- AlAgPo2S2 [C2]: ML-r2SCAN+rVV10 α$_{V}$/3 at 300 K 11.8 ×10⁻⁶ K⁻¹
- Bi$_{2}$ZnO$_{5}$ [Pbca]: ML-r2SCAN G 42.3 GPa
- Pd$_{3}$Al$_{2}$S$_{6}$ [Im-3m], neutral missing Pd atom (v$_{\mathrm{Pd}}$), palladium chemical potential at its upper limit: ML-r2SCAN ΔE$_{f}$ 2.33 eV
- amorphous W63Ti33Ni4: ML-r2SCAN (remark: a learned potential made the glass) mass per unit volume 13.84 g/cm^3
- ZnBr2 [Ibam]: ML-HSE06 electronic contribution to the dielectric constant 3.25
- In0.25Al0.6875Ga0.0625As/GaAs0.875P0.125 on GaAs(001): ML-HSE06 with spin–orbit coupling (remark: this method failed a lab check) conduction band step from In$_{0.25}$Al$_{0.6875}$Ga$_{0.0625}$As to GaAs$_{0.875}$P$_{0.125}$ -0.14 eV
- amorphous Si59Zn37K4 oxide: ML-r2SCAN+rVV10 (remark: a learned potential made the glass) formation energy E$_{f}$ -2.54 eV atom⁻¹
- NbPd$_{3}$ contact on GaN (0001): ML-r2SCAN with HSE06 band edges (remark: this method failed a lab check) n-SBH 1.04 eV
- Zr$_{2}$Ni contact on CdSe (000-1): ML-r2SCAN interfacial energy σ -0.71 J m-2
- Ni$_{3}$CoTe$_{8}$ [R-3]: ML-r2SCAN+rVV10 intraband plasma frequency 3.04 eV
- Ga5As3S3 [Ia-3d], neutral As vacancy, As-rich: ML-r2SCAN ΔE$_{f}$ 2.91 eV
- β-Al$_{1.5}$Ga$_{0.5}$O$_{3}$–β-Ga$_{2}$O$_{3}$ heterointerface (substrate: β-Al$_{1.25}$Ga$_{0.75}$O$_{3}$(001)): an ML model of a dielectric-dependent hybrid with spin–orbit coupling (remark: this method failed a lab check) conduction band step from β-Al$_{1.5}$Ga$_{0.5}$O$_{3}$ to β-Ga$_{2}$O$_{3}$ -1.43 eV
- KBa$_{12}$Br$_{6}$F$_{25}$ [R-3], (11-20)-oriented surface: ML-r2SCAN IP 5.42 eV
- Ca$_{4}$CoTe$_{4}$ [I4/m]: ML-r2SCAN B$_{0}$ 35.2 GPa
- AgTaO3/CaHf0.25Sn0.75O3 on AgNbO3(001): an ML model of a dielectric-dependent hybrid with spin–orbit coupling (remark: this method failed a lab check) valence band step from CaHf$_{0.25}$Sn$_{0.75}$O$_{3}$ to AgTaO$_{3}$ 1.25 eV
- a-Zr$_{0.8}$Y$_{0.2}$O$_{1.9}$/GaN insulator-semiconductor interface: ML-r2SCAN with hybrid band edges (remark: a learned potential made the glass; this method failed a lab check) ΔE$_{c}$ (barrier for electrons) 1.37 eV